Compound  Symmetry  Theory  Effective mass of holes [m₀]
InNb3O9  P21  ML-r²SCAN  5.5
AlNaP2O7  P21/c, #14  ML-r²SCAN  5.2